Estimates, from a fitted model

Columns: ML-estimated characteristic Debye temperature [K]; ML-estimated thermal conductivity [W/(m K)]; ML-estimated volume per atom [Å³]; ML-estimated hardness [GPa]; ML-estimated modulus of rigidity [gigapascals]
ordered Mo0.75W0.25 | 430 134 15.60 3.09 140
Tm0.9Gd0.1 | 190 8.5 30.2 0.69 29
Ge1 Nb4 Ni1 | 400 11.8 16.20 11.2 100
Li4 O8 Sr2 Y1 | 470 1.78 11.94 4.43 45
Hf2 Pt1 | 230 12.5 19.46 6.4 58
Ba0.82K0.18SbO3 | 410 2.20 15.14 8.3 63
As2 Cr9 S11 | 360 2.48 16.13 5.3 48
K1.42Al0.98Si0.58Ga0.014 | 270 1.46 30.7 1.98 11